Estimates, from a fitted model

# ML-estimated shear modulus [gigapascals]; ML-estimated ΔH_f [eV per atom]; ML-estimated Knoop hardness [GPa]
BeSb$_{2}$S$_{6}$: 15.2, -0.41, 1.8
Mn$_{0.23}$Pt$_{3}$Au$_{0.77}$: 67, -0.09, 1.9
Hf$_{3}$Si$_{0.57}$Ge$_{0.43}$C$_{2}$: 128, -0.98, 7.3
Te2WO7: 28.8, -1.53, 4.2
Al$_{2}$(CoSi)$_{3}$: 91, -0.44, 11
BeLu2O4: 73, -3.60, 11
CaHf$_{3}$Zn$_{3}$Ni$_{2}$: 43.2, -0.37, 6.4
B$_{0.2}$Sn$_{0.8}$: 25.1, 0.00, 2.2
La$_{1.7}$Nd$_{0.3}$C$_{2.566}$: 40.2, -0.38, 5.8
Sr$_{0.3}$Ba$_{1.7}$O: 6.7, -1.92, 1.4
InPt: 49.4, -0.55, 4.4
Pnma SCl$_{6}$: 4.15, -0.30, 0.57
CRe0.68W0.32: 255, -0.11, 23
ZrSi4Ir5: 105, -0.81, 11
P$_{4}$Cl$_{15}$: 4.26, -0.77, 0.68
Ni3Mo2Se5S2: 36.5, -0.54, 3.4
Nd$_{2}$Eu$_{4}$O$_{9}$: 58, -3.55, 7.4
Ba$_{2}$NaCeGeSe$_{6}$: 18.1, -1.70, 2.4
SrMgSi$_{2}$O$_{6}$: 67, -3.33, 7.6
Nb2P0.49As0.51C: 134, -0.80, 6.4
Ho2Si4N: 73, -0.78, 7.8
HfAu: 69, -0.59, 3.1
FeH$_{3}$: 90, 0.08, 5.4
Na$_{0.04}$Ca$_{0.96}$H$_{2}$O$_{2}$: 20.7, -2.04, 2.6